A fitted model's guesses for known or invented materials:

* orthorhombic yttrium(III) oxide (No. 60), manganese replacing yttrium: an ML model of the study of a defect (r²SCAN, against HSE06's band edges) (remark: further charges may be stable) defect's formation energy in mid-gap, under the growth that favours it 1.23 eV
* amorphous Sb18Se76S6: ML-r2SCAN (remark: a learned potential made the glass) static dielectric constant 15.1
* monoclinic SrLaVMoO6 (No. 4), (10-3)-oriented surface: an ML model of the study of adsorption in HSE06 (starting from r²SCAN's structures) adsorption energy of F by HSE06 -2.20 eV
* amorphous Si67La29Ta4 oxynitride with 30% N: ML-r2SCAN (remark: a learned potential made the glass) estimated gap with tail states 3.22 eV
* amorphous As54Ge8S38: an ML model of a learned potential density 3.53 g/cm³
* Cr(110)/NbB(010) (CrB type) interface: ML-r²SCAN+rVV10 (remark: this method failed a lab check) work of separation 4.21 J/m²
* monoclinic TiIr5Zn4 (No. 12): ML-r2SCAN plasma frequency 5.09 eV
* Zn (Fm-3m), dilute Pd solute: ML-r2SCAN heat of solution from its element -0.98 eV
* Hf–Nb–Bi–O glass (25.4 at.% Hf, 4.9 at.% Nb, 2.6 at.% Bi and 67.1 at.% O): ML-r²SCAN with HSE06's shift (remark: a learned potential made the glass; this method failed a lab check) estimated Tauc gap 4.28 eV
* triclinic Ag4Mo5O17 (No. 2), (1-10)-oriented surface: ML-r2SCAN ionization energy 6.54 eV
* largely disordered NiRe gate on Al2O3, with 7 interfacial O atoms per nm²: ML-r2SCAN (remark: a learned potential made the glass) unrelaxed work of separation 1.71 J/m²
* orthorhombic BaSi6ON8 (No. 44), potassium replacing barium: ML-HSE06 (remark: further charges may be stable) transition level above valence band (0/-1) 0.67 eV
* GaAsP (P content 37.5%)–Al0.25Ga0.75As0.9375Sb0.0625 heterointerface, (001) orientation, at the in-plane lattice constant of In0.1875Al0.8125As0.8125Sb0.1875: ML-HSE06+SOC (remark: this method failed a lab check) electron barrier from the first layer into the second 0.01 eV
* trigonal B2P2O7F2 (No. 147): ML-r2SCAN electronic permittivity 2.33
* Fm-3m TbAs(100) on P63/mmc MoSe2(0001): ML-r²SCAN+rVV10 (remark: this method failed a lab check) work of separation 0.44 J/m²
* monoclinic Zn5Bi10Se8S12 (No. 8): ML-r²SCAN+rVV10 estimated band gap 1.01 eV
* Os(10-11) (P6_3/mmc)/BaI2(100) (Pnma): ML-r²SCAN+rVV10 (remark: this method failed a lab check) work of separation 0.91 J/m²
* trigonal CeTh2O6 (No. 164): ML-r2SCAN hole mass 1.76 m_e
* TiIr3(100) (Pm-3m)/Mg(0001) (P6_3/mmc), fit 3: ML-r²SCAN+rVV10 (remark: this method failed a lab check) work of separation 3.89 J/m²
* monoclinic ZnIn4Sb4S (No. 8), (010)-oriented surface: ML-r²SCAN+rVV10 ionization energy 4.89 eV
* SiSe glass (atomic ratio Si:Se = 77:23): ML-r²SCAN+rVV10 (remark: a learned potential made the glass) Young's modulus 68 GPa
* Zr(0001) on MgWO4(010) (wolframite structure): ML-r²SCAN+rVV10 with HSE06 band edges electron barrier 0.55 eV
* N20H20O6 (P-1): ML-r²SCAN+rVV10 hole mass 11.0 m_e
* β-AlIn0.25Ga0.75O3–β-Al1.25In0.5Ga0.25O3 heterointerface, (010) orientation, at the in-plane lattice constant of β-Ga2O3: an ML model of a dielectric-dependent hybrid+SOC (remark: this method failed a lab check) electron barrier from the first layer into the second -0.22 eV